TiGeO4 (I41/amd) by ML-r2SCAN → electronic permittivity 5.27
Na2Y3OsPd3O13 (R-3m) by ML-r2SCAN → electronic permittivity by r2SCAN 7.91
K2TeSe2 (Cmc2_1) by ML-HSE06 → electronic permittivity 6.46
K4CuV5O15Cl (P4) by ML-HSE06 → electronic permittivity 3.26
double perovskite Sr2InReO6 by ML-r2SCAN → electronic permittivity by r2SCAN 5.74
Ca3FeRhO6 (R-3c) by ML-r2SCAN+U and HSE06 → electronic permittivity 4.59
K3CrBr6 (P2_1/c) by ML-r2SCAN+U and HSE06 → electronic permittivity 3.00
CaSi4Ru3O17 (P-1) by ML-r2SCAN → electronic permittivity 6.88